crystal	method	remark	work of separation [J/m²]
Cmcm Ca3VN3(100) on F-43m CdTe(100)	ML-r²SCAN+rVV10	this method failed a lab check	1.08
P21/c Ag2SiS3(001) on F-43m CdTe(110)	ML-r²SCAN+rVV10	this method failed a lab check	0.36
Fd-3m LaPt2(111) on P42/mnm TiO2(110)	ML-r²SCAN+rVV10	this method failed a lab check	2.41
Pn-3m SiC2N4(100) on P63/mmc InGaO3(0001)	ML-r²SCAN+rVV10	this method failed a lab check	1.46
Fd-3m ZnAl2O4(100) on Amm2 BaTiO3(100), coincidence cell 4	ML-r²SCAN+rVV10	this method failed a lab check	2.28
P-31c Ti3O(0001) on P63/mmc LiO(0001)	ML-r²SCAN+rVV10	this method failed a lab check	6.96
Fd-3m YIr2(111) on R-3m B6O(0001)	ML-r²SCAN+rVV10	this method failed a lab check	4.29
I41/amd Sn(110) on Fm-3m Al(111), coincidence cell 2	ML-r²SCAN+rVV10	this method failed a lab check	1.31